Machine-learning estimates, not calculations

{"compound": "hexagonal BaNiO3(11-20)/cubic K2PtCl6(100)", "method": "ML-predicted r2SCAN+rVV10", "separation work [J/m²]": 0.5}
{"compound": "orthorhombic NiB(010)/tetragonal Pd4Se(110)", "method": "ML-predicted r2SCAN+rVV10", "separation work [J/m²]": 3.5}
{"compound": "monoclinic Nb6C5(11-1)/hexagonal MoS2(0001)", "method": "ML-predicted r2SCAN+rVV10", "remark": "this method failed a lab check: work of separation", "separation work [J/m²]": 1.4}
{"compound": "P-6m2 TaN(10-11) on P63/mmc PtSn(10-10)", "method": "ML-predicted r2SCAN+rVV10", "separation work [J/m²]": 2.6}
{"compound": "tetragonal ZnF2(100)/monoclinic ZnWO4(010)", "method": "ML-predicted r2SCAN+rVV10", "separation work [J/m²]": 0.7}
{"compound": "rhombohedral LaCuO2(01-12)/tetragonal GeO2(100)", "method": "ML-predicted r2SCAN+rVV10", "separation work [J/m²]": 0.6}
{"compound": "NbSi2(0001) (C40 type) covered by Ga(010)", "method": "ML-predicted r2SCAN+rVV10", "remark": "this method has passed no lab check, and failed one on pairs that react", "ideal work of separation (W_sep) [J/m²]": 2.4}
{"compound": "rhombohedral Ca2Pt3O8(0001)/hexagonal MoTe2(0001)", "method": "ML-predicted r2SCAN+rVV10", "separation work [J/m²]": 0.4}
{"compound": "hexagonal YbSi2(10-11)/orthorhombic KCuO2(110)", "method": "ML-predicted r2SCAN+rVV10", "remark": "this method failed a lab check: work of separation", "separation work [J/m²]": 0.9}
{"compound": "P-421c Pd4S(001) on P-3m1 MgCl2(0001)", "method": "ML-predicted r2SCAN+rVV10", "remark": "this method failed a lab check: work of separation", "separation work [J/m²]": 0.4}
{"compound": "cubic Ba3SnO(111)/trigonal Er2O2Se(0001)", "method": "ML-predicted r2SCAN+rVV10", "remark": "this method failed a lab check: work of separation", "separation work [J/m²]": 1.3}
{"compound": "rhombohedral Pd20Te7(11-20)/trigonal MgI2(01-11)", "method": "ML-predicted r2SCAN+rVV10", "remark": "this method failed a lab check: work of separation", "separation work [J/m²]": 0.6}
{"compound": "cubic LaMg3(100)/tetragonal In(110)", "method": "ML-predicted r2SCAN+rVV10", "separation work [J/m²]": 1.8}
{"compound": "P63/mcm Zr5Si3(10-10) on Cmcm HfSi2(021)", "method": "ML-predicted r2SCAN+rVV10", "separation work [J/m²]": 3.4}
{"compound": "orthorhombic Pd3Te2(010)/tetragonal CoSn2(110)", "method": "ML-predicted r2SCAN+rVV10", "separation work [J/m²]": 2}
{"compound": "cubic YMg(111)/trigonal HfTe2(0001)", "method": "ML-predicted r2SCAN+rVV10", "separation work [J/m²]": 1.5}
{"compound": "HfO2(210) (polar orthorhombic hafnia structure) covered by Ce(111)", "method": "ML-predicted r2SCAN+rVV10", "remark": "this method failed a lab check: a work of adhesion's change between two substrates", "ideal work of separation (W_sep) [J/m²]": 1.9}
{"compound": "rhombohedral GaGeTe(0001)/tetragonal SrHCl(001)", "method": "ML-predicted r2SCAN+rVV10", "separation work [J/m²]": 0.2}
{"compound": "hexagonal PbI2(0001) [4H polytype]/cubic ZnS(111)B", "method": "ML-predicted r2SCAN+rVV10", "separation work [J/m²]": 0.2}
{"compound": "Fm-3m Ag(111) on I-42m NiSi3P4(102)", "method": "ML-predicted r2SCAN+rVV10", "remark": "this method failed a lab check: work of separation", "separation work [J/m²]": 1.5}
{"compound": "R-3m RbLaS2(10-14) on P213 FeSi(110)", "method": "ML-predicted r2SCAN+rVV10", "separation work [J/m²]": 1}
{"compound": "orthorhombic BeSiN2(010)/rhombohedral AlF3(11-20)", "method": "ML-predicted r2SCAN+rVV10", "separation work [J/m²]": 1.5}
{"compound": "tetragonal Zr9S2(001)/cubic PdGa(100)", "method": "ML-predicted r2SCAN+rVV10", "separation work [J/m²]": 3.2}
{"compound": "tetragonal Pt2Si(100)/trigonal Ti2O(0001)", "method": "ML-predicted r2SCAN+rVV10", "separation work [J/m²]": 4.8}